Calculated results with some random noise added

We ran approximate HSE06 on a vacancy of Si next to interstitial H in HfSiO4 (I41/amd) (remark: the host may rearrange around v_Si–H_i(0)) and found that its (3-/0) thermodynamic transition level above the valence band edge is 2.29 eV.
We ran approximate HSE06 on N on O's site next to a vacancy of O in rhombohedral LaAlO3 (R-3c) and found that its donor ionization energy (0/+) is 1.44 eV.
When Be migration by the vacancy mechanism in BN (F-43m) (zinc-blende, on B's site, paired with a vacancy of B, charge -4) is calculated with approximate r²SCAN (remark: The guest and the vacancy have formal charges of one sign, so they may repel, and be kept together only by the definition), the migration barrier in all three dimensions is 3.7 eV.
We ran approximate r²SCAN on P migration by the interstitial mechanism in YOF (R-3m) (rhombohedral, charge -1) and found that its migration barrier in all three dimensions is 1.1 eV.
We ran approximate HSE06 on Ti on Ga's site next to interstitial H in beta-Ga2O3 (C2/m) (remark: at or just beyond a band edge in HSE06) and found that its (-/+) thermodynamic transition level above the valence band edge is 4.92 eV.
When vacancy-assisted diffusion of substitutional Ca on Al sites in θ-Al₂O₃ (4- charge state) is calculated with approximate HSE06 (remark: r2SCAN's barrier changed by +0.33 eV from the smaller supercell to the larger, so it may not be converged in the cell's size), the migration energy barrier along the [0 1 0] direction is 3.27 eV.
We ran approximate HSE06 on a Se–As defect pair (SeSi–AsSi) in diamond cubic Si (#227) and found that its association energy (positive if bound) for EF at midgap is 0.55 eV.
When interstitial Br (Brᵢ) diffusion in bulk 2H-WS₂ (1- charge state) is calculated with approximate r²SCAN (remark: r2SCAN's barrier changed by -0.40 eV from the smaller supercell to the larger, so it may not be converged in the cell's size), the E_mig within the (0 0 1) plane is 0.87 eV.
When an O–Ti defect pair (Oᵢ–Ti_Zr) in monoclinic ZrO₂ is calculated with approximate HSE06, the association energy (positive if bound) for neutral defects is -0.23 eV.
We ran approximate HSE06 on a Sn–As defect pair (SnSi–AsSi) in alpha-quartz SiO₂ (#154) and found that its association energy (positive if bound) for EF at midgap is -0.14 eV.
When Cu on Zn's site next to Na on Zn's site in wurtzite ZnO (P63mc) is calculated with approximate HSE06 (remark: a level of Na_Zn may be missing), the association energy (positive if bound) for Cu_Zn⁺ + Na_Zn⁻ ⇌ (Cu_Zn-Na_Zn)⁰ is 1.08 eV.
We ran approximate HSE06 on an Y–Mg defect pair (YHf–MgHf) in HfZrO₄ (#7) (long-range-ordered alloy) (remark: Mg_Hf–Y_Hf(-3) can rearrange into a lower defect; Mg_Hf–Y_Hf can rearrange into a lower defect) and found that its (3-/-) thermodynamic transition level above the valence band edge is 1.52 eV.
We ran approximate HSE06 on a vacancy–In defect pair (VGa–InGa) in α-GaN (remark: In_Ga–v_Ga can rearrange into a lower defect) and found that its association energy (positive if bound) for neutral defects is 0.28 eV.
When an O–Ti defect pair (Oᵢ–Ti_Hf) in polar orthorhombic HfO₂ (#29) is calculated with approximate HSE06, the association energy (positive if bound) for Ti_Hf⁰ + Oᵢ⁰ ⇌ (Ti_Hf-Oᵢ)⁰ is 0.06 eV.
We ran approximate r²SCAN on vacancy-assisted diffusion of substitutional N on C sites in 4H-SiC (2+ charge state, unpaired electrons: 1) and found that its E_mig within the (0 0 1) plane is 4.29 eV.
We ran approximate HSE06 on a Sc–B defect pair (ScMg–BMg) in rock-salt MgO and found that its association energy (positive if bound) for EF at midgap is 0.45 eV.
We ran approximate HSE06 on a N–Al defect pair (NO–AlGe) in rutile GeO₂ (#136) and found that its association energy (positive if bound) for neutral defects is 0.26 eV.
When a Mg–Ge defect pair (MgC–GeC) in cubic diamond (C) is calculated with approximate HSE06, the (2-/-) thermodynamic transition level above the valence band edge is 4.19 eV.
We ran approximate HSE06 on an Y–Hf defect pair (YAl–HfAl) in 2H-AlN and found that its association energy (positive if bound) for neutral defects is 0.69 eV.
We ran approximate HSE06 on a F–Sn defect pair (Fᵢ–Sn_In) in InGaZnO₄ (#10) (long-range-ordered alloy) (remark: Sn_In–F_i(0) is lower with its parts further apart; Sn_In–F_i can rearrange into a lower defect; F_i can rearrange into a lower defect) and found that its association energy (positive if bound) for Sn_In⁺ + Fᵢ⁻ ⇌ (Sn_In-Fᵢ)⁰ is -0.28 eV.
We ran approximate HSE06 on interstitial Sb (Sbᵢ) diffusion in diamond-cubic Ge (1+ charge state) and found that its migration barrier in all three dimensions is 0.9 eV.
We ran approximate HSE06 on an As–As defect pair (AsGa–AsGa) in ZB GaAs (remark: the host may rearrange around As_Ga–As_Ga(0)) and found that its association energy (positive if bound) for EF at the CBM is 0.19 eV.